A machine-learned model estimated all of the following values to approximate the stated functional; they are not calculations or measurements. Some random noise has been added.

Entry for the interface between Ni(001) and N-ended TaN(11-21) (ε-TaN structure) containing 3/4 ML of B (remark: not checked against measurements): estimated r2SCAN relaxed film-substrate work of separation = about 2.6 J/m2.
System: the complex formed when one Ta atom in an interstitial position joins the dopant-decorated vacancy S2V in germanium; functional: estimated HSE06; interstitial trapping energy (energy before capture minus energy after, neutral charge states throughout): 2.69 eV.
What does estimated r2SCAN give for the segregation energy per dopant atom of Sn on a host lattice site at the buried interface of Nb (bcc)-covered Si(001) (remark: an idealized interface)? -0.1 eV.
At the estimated HSE06 level, the binding energy (cost of moving the two defects far apart, all species neutral) for a complex of Sr at a site normally held by Ge and a single S interstitial at nearest-neighbour separation in SiGe (F-43m) is about 2.57 eV.
Method: estimated HSE06; property: defect-pair binding energy (all species neutral, positive for attraction); structure: substitutional Ag on the La site immediately neighbouring the La vacancy in La2O3 (P-3m1); value: -0.85 eV.
The entry for the B_i defect as a nearest neighbour of Be on the Ge sublattice in Ge (Fd-3m) (remark: all defects neutral) records the estimated HSE06 binding energy as 2.0 eV.
Going by estimated HSE06, the total binding energy (fully separated minus clustered, neutral charge states throughout) for a vacancy with two In and two As on neighbouring lattice sites in silicon should be 6.15 eV.
The interfacial work of separation obtained with estimated r2SCAN for fluorite-type PbF2(111) coated with Pt(111), with 8.3 Cl atoms per square nanometre at the boundary (remark: not checked against measurements) is 0.11 J/m².
If estimated HSE06 is used for a single C interstitial paired with a single As atom replacing Si at nearest-neighbour distance in SiGe, ordered as zinc blende (the real alloy is random), the resulting defect-pair binding energy (all species neutral, positive for attraction) is 0.62 eV.
Estimated HSE06 puts the defect-defect binding energy for Fe at a site normally held by La paired with the O monovacancy at nearest-neighbour distance in rhombohedral LaAlO3 (remark: all defects neutral) at 1.62 eV.
Question: For an interstitial Hf atom located at the Si(110)/NbB2 boundary (remark: an idealized interface), what is the segregation energy (minimum dopant energy over interface sites minus its energy within the semiconductor) in estimated r2SCAN? Answer: -2.66 eV.
Next is Si (Fd-3m) containing the Sc interstitial and interstitial Cu as nearest neighbours, where estimated HSE06 puts the neutral-state binding energy at 0.52 eV.
Checked the estimated r2SCAN+rVV10 interfacial work of separation (both surfaces relaxed, impurity retained by the one that binds it more strongly) for CoAl(110) on TiO2(101) (rutile structure) with 6.0 H atoms per square nanometre where the two meet (remark: this method failed a lab check: a work of adhesion's change between two substrates) and got 1.1 J/m².
Question: For the Bi_Si substitutional defect and one Fe atom in place of a host Si atom on neighbouring sites in SiGe, ordered as zinc blende (the real alloy is random), what is the binding energy (drop in energy from two distant neutral defects to one neutral pair) in estimated HSE06? Answer: 1.4 eV.
The value we adopt for the estimated r2SCAN relaxed interfacial work of separation of an overlayer of Zn(0001) on C-ended WC(0001) (tungsten carbide structure) with 3/4 ML of Cr at the buried interface (remark: not checked against measurements) is 2.8 J/m².
The table lists the estimated HSE06 pair binding strength (energy by which the neutral pair lies below its separate neutral constituents) for substitutional Pt on the In site directly beside the Mo_Ga substitutional defect in InGaAs2 (P-4m2) as 0.46 eV.
For reference, the estimated HSE06 pair stabilization energy (energy saved by combining two neutral defects into a neutral complex) for a defect pair in zircon, ZrSiO4 with an empty Zr lattice site next to a single Zr vacancy is about 1.2 eV.
For the minimum segregation energy (interface minus semiconductor interior, at the most favourable site) of a substitutional In atom placed at the V3B2-on-Si(111) interface (remark: an idealized interface), estimated r2SCAN yields about -1.23 eV.
